# Predictions of a model fitted to DFT for real and hypothetical materials (not simulated directly)

- amorphous Si48N45Ni7: ML-r²SCAN (remark: a learned potential made the glass; the modulus is about 15% above a fully relaxed glass's) Young's modulus 180 GPa
- InGaSiSnTe3 in No. 160, (11-20) slab: ML-RPBE adsorption energy of OH by RPBE -0.44 eV
- Y3Al5O12 in No. 230: ML-r2SCANh electronic permittivity 3.32
- SrIn2As2O7 in R32: ML-r²SCAN electron effective mass 1.10 m_e
- amorphous 47.2Bi2O3·40ZrO2·12.8Ta2O5: ML-r2SCAN with HSE06's shift (remark: a learned potential made the glass; this method failed a lab check) estimated Tauc gap 3.59 eV
- Rb2LiAlP2 in No. 64, for T = 300 K: ML-r²SCAN isotopically pure lattice thermal conductivity 2.73 W/(m K)
- Ge3Bi2Ir4S12 in C2/c: ML-r2SCAN+rVV10 formation energy -0.49 eV/atom
- YVSe4 in No. 2, As at the Se position: ML-r2SCAN with HSE06 band edges (remark: further charges may be stable) transition level above valence band (0/-1) 0.86 eV
- tetragonal IrO2(100)/trigonal ThCu2P2(0001) junction: ML-r2SCAN+rVV10 (remark: this method failed a lab check) work of separation 1.63 J/m²
- Lu3NbO7 in No. 1: ML-r²SCAN hole mass 3.3 m_e
- In0.875Ga0.125As–AlAs0.375Sb0.625 heterointerface, pseudomorphic on InP(001): ML-HSE06+SOC (remark: this method failed a lab check) hole barrier from the first layer into the second -0.03 eV
- CaLaGaTiO6 in No. 7: ML-r2SCAN+U hole mass 3.4 m_e
- In0.1875Al0.125Ga0.6875As–GaAs0.625P0.375 heterointerface, pseudomorphic on GaAs(110): ML-HSE06+SOC (remark: this method failed a lab check) hole barrier from the first layer into the second 0.15 eV
- Th5Sc3 in No. 123, Th vacancy hopping, path: the easiest: ML-r2SCAN on a learned potential's paths migration barrier 0.61 eV
- amorphous Ba0.52Si0.26Ga0.22O0.422N0.632: ML-r2SCAN with HSE06's shift (remark: a learned potential made the glass; this method failed a lab check) estimated Tauc gap 2.82 eV
- TiPdGe in No. 46, (1 0 0) slab: ML-r²SCAN work function 4.02 eV